This document contains no calculations or measurements, only machine-learned estimates of what each named method would give. Some random noise has been added.

If surrogate HSE06 is used for the defect in germanium made by adding Ni at an interstitial site to a vacant site bordered by two Be in substitutional positions (remark: all defects neutral), the resulting interstitial trapping energy is 2.35 eV.
Next is a vacancy decorated with three As and one B on adjacent substitutional sites in Ge (Fd-3m), where surrogate HSE06 puts the total binding energy (neutral cluster relative to all its separate neutral parts, positive if bound) at 5.3 eV.
This section concerns the nearest-neighbour configuration of a substitutional Cd atom and one O atom in place of a host Ge atom in germanium (remark: all defects neutral), whose defect-pair binding energy in surrogate HSE06 is about 2.12 eV.
For a defect pair in SiGe, ordered as zinc blende (the real alloy is random) with a single Cu interstitial next to a single W atom replacing Si, the binding energy (separated minus paired, all defects neutral) expected from surrogate HSE06 is 1.3 eV.
With the surrogate HSE06 functional, the pair binding energy for the H interstitial immediately neighbouring Sb substituting for Ge in germanium (remark: all defects neutral) works out to 0.4 eV.
In this work, the interstitial trapping energy (energy before capture minus energy after, neutral charge states throughout) for a single Zn interstitial trapped by a single Se2V defect in silicon at the surrogate HSE06 level is 3.7 eV.
Question: For Be substituting for Si in the first coordination shell of an interstitial C atom in SiGe (F-43m) (remark: all defects neutral), what is the pairwise binding energy in surrogate HSE06? Answer: 1.6 eV.
Surrogate HSE06 predicts the total binding energy (neutral cluster relative to all its separate neutral parts, positive if bound) for a single InSb2V defect in germanium to be 4.1 eV.
Applied to the Ti_i defect as a nearest neighbour of the Te-on-Si substitution in Si, surrogate HSE06 gives the complex binding energy (sum of the two neutral formation energies minus that of the neutral pair) as 0.81 eV.
The surrogate HSE06 result for the neutral-pair binding energy of the Zr interstitial and Au at a site normally held by Ge side by side in Ge is 1.82 eV.
The surrogate HSE06 functional places the trapping energy (energy released when the neutral cluster binds one more neutral interstitial) for interstitial H added to the vacancy-dopant cluster Bi4V in silicon at about 0.57 eV.
The interstitial trapping energy obtained with surrogate HSE06 for a vacancy whose nearest neighbours include four N in germanium with an interstitial S atom attached (remark: all defects neutral) is about 1.5 eV.
Density functional theory with surrogate HSE06 puts the defect-pair binding energy (all species neutral, positive for attraction) for a single Nb interstitial immediately neighbouring Bi substituting for Ge in Ge at about 0.3 eV.
At the surrogate HSE06 level, the neutral binding energy (referenced to the two isolated neutral defects, positive if pairing is favoured) for the nearest-neighbour configuration of a single Ag interstitial and a single Cr interstitial in SiGe is 0.7 eV.
Next is Si (Fd-3m) containing vanadium at an interstitial site attached to a monovacancy with two Be substituted in its first shell, where surrogate HSE06 puts the neutral-interstitial binding energy at 2.2 eV.
The entry for Ge (Fd-3m) with vanadium at an interstitial site sitting right next to the Zn_i defect records the surrogate HSE06 binding energy (neutral pair relative to its separate neutral parts, positive if bound) as about 1.2 eV.
If you need the cumulative binding energy for a vacancy with three In and one Se on neighbouring lattice sites in Si (remark: all defects neutral), surrogate HSE06 gives about 7.3 eV.
Surrogate HSE06 predicts the defect-pair binding energy (all species neutral, positive for attraction) for the Ca_Ge substitutional defect and one Ca atom in place of a host Ge atom on neighbouring sites in Ge (Fd-3m) to be about 2.64 eV.
